Surrogate-model predictions

* film of MoP (0001) on Sc<sub>2</sub>Te<sub>3</sub> (001): ML-estimated r2SCAN+rVV10 (remark: this method failed a lab check: work of separation) work of separation 1.89 J/m²